Estimates for ideal, clean interfaces

- film of InSe (0001) (R3m) on SiO2 (001) (I-42d): ML-estimated r2SCAN+rVV10 work of separation 0.58 J m-2
- film of NdB6 (111) (Pm-3m) on Ta2Si (112) (I4/mcm): ML-estimated r2SCAN+rVV10 work of separation 3.3 J m-2
- film of TiPtGe (110) (F-43m) on CdSiAs2 (101) (I-42d): ML-estimated r2SCAN+rVV10 work of separation 1.61 J m-2
- film of MgB9N (0001) (R-3m) on PdF4 (010) (Fdd2): ML-estimated r2SCAN+rVV10 work of separation 6.37 J m-2
- film of Ag (111) (Fm-3m) on LaCd (111) (Pm-3m): ML-estimated r2SCAN+rVV10 work of separation 2.06 J m-2
- R-3m PtCoO2(01-12) on C2 Ni5Ge3(100): ML-estimated r2SCAN+rVV10 work of separation 2.41 J m-2
- film of Ga (100) (Cmce) on ScGe2 (010) (Cmcm): ML-estimated r2SCAN+rVV10 work of separation 1.92 J m-2
- Hf (0001) coating on Sc-terminated ScB2 (11−21): ML-estimated r2SCAN+rVV10 (remark: this method has passed no lab check, and failed one on pairs that react) work of separation 2.68 J m-2
- film of Fe (110) (Im-3m) on AgAlTe2 (103) (I-42d): ML-estimated r2SCAN+rVV10 (remark: this method failed a lab check: work of separation) work of separation 2.01 J m-2
- film of TaNi2 (110) (I4/mmm) on Nb3B4 (001) (Immm): ML-estimated r2SCAN+rVV10 work of separation 4.5 J m-2
- film of Ru2B3 (10-10) (P63/mmc) on Co (111) (Fm-3m): ML-estimated r2SCAN+rVV10 work of separation 4.62 J m-2
- Zn (0001) coating on NiSi2 (111): ML-estimated r2SCAN+rVV10 (remark: this method has passed no lab check, and failed one on pairs that react) work of separation 1.65 J m-2
- film of BaNb4O6 (001) (P4/mmm) on FeF2 (001) (P42/mnm): ML-estimated r2SCAN+rVV10 (remark: this method failed a lab check: work of separation) work of separation 1.42 J m-2
- film of BaSnO3 (110) (Pm-3m) on AlInP2 (112) (P-4m2) [zincblende (110)]: ML-estimated r2SCAN+rVV10 work of separation 1.77 J m-2
- film of LaP (100) (Fm-3m) on BaO (100) (Fm-3m): ML-estimated r2SCAN+rVV10 work of separation 0.63 J m-2
- film of SiO2 (101) (I-42d) on SrCaSi (100) (Pnma): ML-estimated r2SCAN+rVV10 work of separation 2.23 J m-2